Estimated by a model fitted to DFT

4H-SiC (space group P63mc), B on C's site next to Pt on C's site by ML-estimated HSE -> binding energy (positive if bound) for neutral defects 1.83 eV